Surrogate-model predictions

Formula; Symmetry; Case; Functional; Remark; Result
2H-MoS2; -; vacancy–Ga complex (Vac_{Mo}–Ga_{Mo}); estimated HSE06 hybrid DFT; shallow levels aren't counted; transition level ε(-/2-) measured from the VBM 0.58 eV
polar orthorhombic HfO2; Pca21; Be–vacancy complex (Be_{i}–Vac_{Hf}); ML-estimated HSE06 hybrid DFT; -; association energy (positive = bound) for (Vac_{Hf}-Be_{i})^+ formed from Vac_{Hf}^- + Be_{i}^2+ 2.34 eV
hexagonal BeO; P63mc; migration of the P interstitial, wurtzite, 1- charge state; surrogate r2SCAN meta-GGA; -; migration barrier 1.51 eV
4H-SiC; -; Ge–Ag complex (Ge_{Si}–Ag_{C}); estimated HSE06 hybrid DFT; shallow levels aren't counted; transition level ε(2+/+) measured from the VBM 0.39 eV
orthorhombic TiSi2; Fddd; Si-vacancy-assisted migration of Si-site Au, C54; estimated r2SCAN meta-GGA; -; migration barrier 1.32 eV
wurtzite GaN; -; Be–Ba complex (Be_{i}–Ba_{Ga}); ML-estimated HSE06 hybrid DFT; shallow levels aren't counted; transition level ε(2+/+) measured from the VBM 0.19 eV
cubic Y2O3; Ia-3; migration of the N interstitial, bixbyite, 1- charge state; ML-r2SCAN meta-GGA; -; migration barrier 1.6 eV
cubic In2O3; Ia-3; migration of the Ga interstitial, bixbyite, 3+ charge state; surrogate r2SCAN meta-GGA; -; migration barrier 0.95 eV
tetragonal SnO2; P42/mnm; migration of the Br interstitial, rutile, 1- charge state; estimated r2SCAN meta-GGA; -; migration barrier 0.42 eV
zinc-blende InP; -; Co–Cd complex (Co_{i}–Cd_{In}); ML-predicted HSE06 hybrid DFT; shallow levels aren't counted; transition level ε(+/0) measured from the VBM 0.61 eV
InGaZnO₄; P2/m, #10; boron dopant on a zinc site complexed with a magnesium dopant on a gallium site, ordered arrangement of the alloy atoms; surrogate HSE06 hybrid DFT; -; association energy (positive = bound) for neutral pair from neutral constituents 3.11 eV
monoclinic HfZrO4; Pc; vacancy–W complex (Vac_{O}–W_{Hf}), ordered alloy phase; ML-estimated HSE06 hybrid DFT; -; association energy (positive = bound) for (W_{Hf}-Vac_{O})^4- formed from W_{Hf}^3- + Vac_{O}^- 1.53 eV
cubic NiSi2; Fm-3m; Ni-vacancy-assisted migration of Ni-site B, fluorite-type; surrogate r2SCAN meta-GGA; -; migration barrier 2.71 eV
diamond cubic Si; -; N–B complex (N_{i}–B_{Si}); ML-estimated HSE06 hybrid DFT; -; association energy (positive = bound) for neutral pair from neutral constituents 1.73 eV
cubic MgO; Fm-3m; N–Re complex (N_{i}–Re_{Mg}); estimated HSE06 hybrid DFT; shallow levels aren't counted; transition level ε(0/-) measured from the VBM 5.39 eV
rhombohedral LaAlO3; R-3c; As on Al's site next to Cd on La's site; surrogate HSE06 hybrid DFT; shallow levels aren't counted; transition level ε(+/-) measured from the VBM 3.53 eV